## NInS2 (space group I-42m)
ML-r2SCAN+rVV10 results
elastic constant (C44): 11 GPa

## Y8Pt3Rh12Au (space group Cmm2)
ML-DFT-r2SCAN results
elastic constant (C44): 57 GPa

## Cu2CrSe4 (space group I-42m)
ML-r2SCAN+rVV10 results
elastic constant (C44): 11 GPa

## NiCuAs2 (space group P-3m1)
ML-DFT-r2SCAN results
elastic constant (C44): 34 GPa

## Y2HfGe3Pt3Au (space group R-3m)
ML-DFT-r2SCAN results
elastic constant (C44): 39 GPa

## AlRhF6 (space group R-3)
ML-DFT-r2SCAN results
elastic constant (C44): 81 GPa

## Cu2Ag4W3S12 (space group P6_3mc)
ML-r2SCAN+rVV10 and r2SCAN results
elastic constant (C44): 9 GPa

## Ag2NbSe4 (space group I-42m)
ML-r2SCAN+rVV10 and r2SCAN results
elastic constant (C44): 3 GPa

## C12F14N4S2 (space group P-1)
ML-r2SCAN+rVV10 results
elastic constant (C44): 8 GPa

## Sn17BiAs13 (space group I4/mmm)
ML-r2SCAN+rVV10 results
elastic constant (C44): 21 GPa

## Cr4Mn3Ge (space group R-3m)
ML-DFT-r2SCAN results
elastic constant (C44): 57 GPa

## K6Nb2O7 (space group P-1)
ML-DFT-r2SCAN results
elastic constant (C44): 15 GPa

## Zr4Nb4V7Co9 (space group Cm)
ML-DFT-r2SCAN results
elastic constant (C44): 69 GPa

## GeSi11C12 (space group Pm)
ML-DFT-r2SCAN results
elastic constant (C44): 184 GPa

## Nd7MgTiNb3O21 (space group P-1)
ML-DFT-r2SCAN results
elastic constant (C44): 74 GPa

## LaAu2InMg (space group P4/nmm)
ML-DFT-r2SCAN results
elastic constant (C44): 23 GPa

## MgPt6In (space group P4/mmm)
ML-DFT-r2SCAN results
elastic constant (C44): 96 GPa

## Ba2SiAgPd10Pt2 (space group P4_2/nnm)
ML-DFT-r2SCAN results
elastic constant (C44): 38 GPa

## HfRh3As (space group I4mm)
ML-DFT-r2SCAN results
elastic constant (C44): 67 GPa

## Ba2Sn2SbP3 (space group C2)
ML-r2SCAN+rVV10 results
elastic constant (C44): 25 GPa

## Gd3BaO (space group P-1)
ML-DFT-r2SCAN results
elastic constant (C44): 20 GPa

## Rh3PdPt4 (space group I-42m)
ML-DFT-r2SCAN results
elastic constant (C44): 124 GPa

## La2BiO2 (space group I4/mmm)
ML-r2SCAN+rVV10 results
elastic constant (C44): 23 GPa

## Cs4RbNaCdTe3Se3 (space group P3m1)
ML-r2SCAN+rVV10 results
elastic constant (C44): 8 GPa

## Hf2NiPtCu2Al2 (space group P-4m2)
ML-DFT-r2SCAN results
elastic constant (C44): 70 GPa

## LaNi5In4 (space group P-3m1)
ML-DFT-r2SCAN results
elastic constant (C44): 31 GPa

## MgZr3Zn3As7Pd (space group R-3m)
ML-DFT-r2SCAN results
elastic constant (C44): 33 GPa

## LaMgCo3Pd3O8 (space group P4/mmm)
ML-r2SCAN+U results
elastic constant (C44): 28 GPa

## Sn2YAl3S8 (space group R-3m)
ML-DFT-r2SCAN results
elastic constant (C44): 16 GPa

## Ga4FeNi3O14 (space group R3)
ML-r2SCAN+U results
elastic constant (C44): 89 GPa

## Mg2MnSnO6 (space group R3)
ML-DFT-r2SCAN results
elastic constant (C44): 111 GPa

## HfOF2 (space group C2221)
ML-r2SCAN+rVV10 results
elastic constant (C44): 68 GPa